Neural-network predictions.

At the ML-r²SCAN+rVV10 with HSE06 band edges level, AlNbO₄(110) covered by Si₃Ge(110) [diamond structure (100)], fit 2 shows a valence-band offset (Si₃Ge minus AlNbO₄) of 3.99 eV.
According to ML-r²SCAN+rVV10 with HSE06 band edges, I4/mmm Ba4As2O(101) on P2/c ScNbO4(010) has a valence-band offset (Ba₄As₂O minus ScNbO₄) of 3.91 eV.
According to ML-r²SCAN+rVV10 with HSE06 band edges, InP(111)A covered by RuSb₂(010), fit 3 has a valence-band offset (RuSb₂ minus InP) of 0.33 eV.
At the ML-r²SCAN+rVV10 with HSE06 band edges level, NdOCl(001) covered by BeO(101̄0) (remark: 4f levels left out) shows a valence-band offset (BeO minus NdOCl) of -0.20 eV.
At the ML-r²SCAN+rVV10 with HSE06 band edges level, Ama2 Sr2GeSe4(100) on P21/c ZrO2(111) shows a valence-band offset (Sr₂GeSe₄ minus ZrO₂) of 2.07 eV.
At the ML-r²SCAN+rVV10 with HSE06 band edges level, VFeSb(110) covered by BeO(101̄0), fit 2 shows a valence-band offset (BeO minus VFeSb) of -4.08 eV.
According to ML-r²SCAN+rVV10 with HSE06 band edges, BeSe(111)A covered by PbO(100), fit 2 has a valence-band offset (PbO minus BeSe) of -0.98 eV.
According to ML-r²SCAN+rVV10 with HSE06 band edges, GeSb₂Te₄(0001) covered by V₂O₅(001) has a valence-band offset (V₂O₅ minus GeSb₂Te₄) of -2.66 eV.
According to ML-r²SCAN+rVV10 with HSE06 band edges, R-3 CaPdF6(01-12) on I-42d CuGaSe2(101) has a valence-band offset (CaPdF₆ minus CuGaSe₂) of -3.31 eV.
At the ML-r²SCAN+rVV10 with HSE06 band edges level, Fm-3m Mg2Ge(111) on Fm-3m MgSe(100) shows a valence-band offset (Mg₂Ge minus MgSe) of 1.99 eV.
At the ML-r²SCAN+rVV10 with HSE06 band edges level, cubic C(110) covered by AlAs(110), fit 2 shows a valence-band offset (AlAs minus C) of -0.27 eV.
According to ML-r²SCAN+rVV10 with HSE06 band edges, BiO₂(111̄) covered by Ca₂V₂O₇(001) has a valence-band offset (Ca₂V₂O₇ minus BiO₂) of -0.47 eV.
At the ML-r²SCAN+rVV10 with HSE06 band edges level, Ga₂Te₅(100) covered by SmSF(001) (remark: 4f levels left out) shows a valence-band offset (SmSF minus Ga₂Te₅) of -0.95 eV.
According to ML-r²SCAN+rVV10 with HSE06 band edges, P4/nmm BaHI(001) on Fm-3m BaO(100) has a valence-band offset (BaHI minus BaO) of -2.00 eV.
At the ML-r²SCAN+rVV10 with HSE06 band edges level, InAs(110) covered by Cu₃VSe₄(110) shows a valence-band offset (Cu₃VSe₄ minus InAs) of -0.06 eV.
At the ML-r²SCAN+rVV10 with HSE06 band edges level, R-3m Sb2Te3(0001) on F-43m GaAs(111)B, fit 2 shows a valence-band offset (Sb₂Te₃ minus GaAs) of -0.44 eV.
According to ML-r²SCAN+rVV10 with HSE06 band edges, CaS(100) covered by trigonal GeO₂(101̄0), fit 2 has a valence-band offset (GeO₂ minus CaS) of -2.14 eV.
According to ML-r²SCAN+rVV10 with HSE06 band edges, Cmce BaSiN2(010) on R-3m RbDyS2(0001) (remark: 4f levels left out) has a valence-band offset (BaSiN₂ minus RbDyS₂) of 0.95 eV.
According to ML-r²SCAN+rVV10 with HSE06 band edges, Fd-3m Si(111) on F-43m CdTe(111)A, fit 4 has a valence-band offset (Si minus CdTe) of 0.51 eV.
At the ML-r²SCAN+rVV10 with HSE06 band edges level, CaCO₃(101̄1) covered by CdBr₂(0001) [4H polytype] shows a valence-band offset (CdBr₂ minus CaCO₃) of -0.80 eV.
At the ML-r²SCAN+rVV10 with HSE06 band edges level, CaZrO₃(001) covered by CuBr(110) shows a valence-band offset (CuBr minus CaZrO₃) of 2.40 eV.
According to ML-r²SCAN+rVV10 with HSE06 band edges, CaMg₂Sb₂(101̄1) covered by TiS₃(001) has a valence-band offset (TiS₃ minus CaMg₂Sb₂) of -0.99 eV.
At the ML-r²SCAN+rVV10 with HSE06 band edges level, P-3m1 La2O3(01-11) on P-3m1 BaMg2Sb2(0001) shows a valence-band offset (La₂O₃ minus BaMg₂Sb₂) of -3.11 eV.
According to ML-r²SCAN+rVV10 with HSE06 band edges, AlGaAs₂(112) [zincblende (110)] covered by BaSnF₆(101̄0) has a valence-band offset (BaSnF₆ minus AlGaAs₂) of -6.29 eV.
According to ML-r²SCAN+rVV10 with HSE06 band edges, Pnma TlAgTe(100) on P63/mmc InSe(0001) has a valence-band offset (TlAgTe minus InSe) of 1.23 eV.
According to ML-r²SCAN+rVV10 with HSE06 band edges, CdTe(110) covered by PbO(100) has a valence-band offset (PbO minus CdTe) of -0.14 eV.
At the ML-r²SCAN+rVV10 with HSE06 band edges level, Pna21 CdP2(100) on F-43m SiC(110) shows a valence-band offset (CdP₂ minus SiC) of 0.61 eV.
At the ML-r²SCAN+rVV10 with HSE06 band edges level, Cmc21 SrBi2Ta2O9(100) on Pnma CsPbBr3(010) shows a valence-band offset (SrBi₂Ta₂O₉ minus CsPbBr₃) of -2.47 eV.
At the ML-r²SCAN+rVV10 with HSE06 band edges level, Ge(100) covered by Sb₂TeSe₂(0001) shows a valence-band offset (Sb₂TeSe₂ minus Ge) of -0.64 eV.
According to ML-r²SCAN+rVV10 with HSE06 band edges, CaCO₃(0001) covered by In₄Sn₃O₁₂(001) has a valence-band offset (In₄Sn₃O₁₂ minus CaCO₃) of -0.46 eV.
According to ML-r²SCAN+rVV10 with HSE06 band edges, Li₃NbO₄(110) covered by PbTe(100) has a valence-band offset (PbTe minus Li₃NbO₄) of 3.03 eV.
According to ML-r²SCAN+rVV10 with HSE06 band edges, Cmce BaB2Se6(001) on Pnma GeS(100) has a valence-band offset (BaB₂Se₆ minus GeS) of -0.91 eV.